Properties predicted by machine learning for materials that may not exist (not first-principles results).

ML-r²SCAN+rVV10 run on amorphous Si72Al15La13 oxynitride with 50% N (remark: a learned potential made the glass) finished: density = 3.47 g/cm³
ML-r²SCAN+rVV10 run on a-Se0.51Te0.4Ge0.09 (remark: a learned potential made the glass) finished: density = 4.95 g/cm³
ML-r²SCAN+rVV10 run on amorphous boron hafnium silicon oxynitride (B0.42Hf0.35Si0.23O1.462N0.218) (remark: a learned potential made the glass) finished: density = 4.95 g/cm³
ML-r²SCAN+rVV10 run on a-B0.52Sb0.37S0.11 (remark: a learned potential made the glass) finished: density = 4.91 g/cm³
ML-r²SCAN+rVV10 run on a-S0.4Ge0.33Sb0.27 (remark: a learned potential made the glass) finished: density = 4.38 g/cm³
ML-r²SCAN+rVV10 run on amorphous aluminum zirconium oxynitride (Al0.55Zr0.45O1.386N0.226) (remark: a learned potential made the glass) finished: density = 4.38 g/cm³
ML-r²SCAN+rVV10 run on a-Zr0.45Hf0.31Al0.24Ox (remark: a learned potential made the glass) finished: density = 6.39 g/cm³
ML-r²SCAN+rVV10 run on amorphous Al40Fe40Si11Nb9 oxide (remark: a learned potential made the glass) finished: density = 3.94 g/cm³
ML-r²SCAN+rVV10 run on a-Hf0.72W0.28Ox (remark: a learned potential made the glass) finished: density = 8.04 g/cm³
ML-r²SCAN+rVV10 run on a-Ga0.39In0.25Zn0.22Sn0.14Ox (remark: a learned potential made the glass) finished: density = 6.00 g/cm³
ML-r²SCAN+rVV10 run on a-Al0.39Si0.35B0.14Zr0.12Ox (remark: a learned potential made the glass) finished: density = 2.88 g/cm³
ML-r²SCAN+rVV10 run on a-Lu0.54Zr0.24Mg0.13B0.09Ox (remark: a learned potential made the glass) finished: density = 7.26 g/cm³
ML-r²SCAN+rVV10 run on a-Se0.71As0.19S0.1 (remark: a learned potential made the glass) finished: density = 4.09 g/cm³
ML-r²SCAN+rVV10 run on amorphous zirconium yttrium calcium oxynitride (Zr0.8Y0.13Ca0.07O0.875N0.66) (remark: a learned potential made the glass) finished: density = 5.31 g/cm³
ML-r²SCAN+rVV10 run on a-Si0.77B0.2Sr0.03Ox (remark: a learned potential made the glass) finished: density = 2.21 g/cm³
ML-r²SCAN+rVV10 run on a-Zn0.79In0.11Hf0.1Ox (remark: a learned potential made the glass) finished: density = 6.31 g/cm³